Estimates, from a fitted model

Columns: ML-estimated band gap [eV]; ML-estimated average atomic volume [Å³]; ML-estimated formation enthalpy [eV/atom]; ML-estimated incompressibility [GPa]
Zn3TaBO7: 3.9 11.0 -2.4 130
La0.5Y1.5Ge2O7: 5.3 13.6 -2.9 135
hafnium tin fluoride Hf0.85Sn0.15F4: 8.0 13.0 -3.8 68
Pnma RbLaTe2O6: 3.7 18.2 -2.0 36.0
cobalt indium neodymium sulfide CoInNd3S7: 1.5 22 -1.7 61
terbium neodymium oxide Tb0.02Nd1.98O3: 4.7 16.0 -3.7 138
thallium zinc indium telluride Tl0.98Zn0.02InTe2: 0.74 32 -0.40 20.2
Zn2SiSe4: 3.0 23 -0.76 48.6